| formula | symmetry | theory | estimated bandgap [eV] |
|---|---|---|---|
| Zr3VC2As2 | P3m1 | ML-r2SCAN | 0.00 |
| Mn2CN | R-3m, No. 166 | ML-r2SCAN | 0.00 |
| NbZr6YTe4S12 | P3, No. 143 | ML-r2SCAN+rVV10 | 0.26 |
| Ba-Pd-Ag compound BaPd5Ag7 | Imm2, No. 44 | ML-r2SCAN | 0.00 |